Machine-learning estimates for possibly hypothetical materials (not calculations).

ML-DFT (PBEsol) run on Rh₄Si₇P in P4̄3m finished: bulk resistivity at room temperature = 23.5 μΩ-cm